Values estimated by a neural network for known or invented materials.

ML-HSE run on monoclinic GaMoO5Sr [C2/c, No. 15] finished: estimated energy gap = 1.27 eV